Predictions of a model fitted to DFT for real and hypothetical materials (not first-principles results):

ML-r²SCAN+rVV10 with HSE06 band edges run on Nb₄AlC₃(0001) contact to Li₂O(111) (remark: this method failed a lab check) finished: barrier height ΦBn = 3.99 eV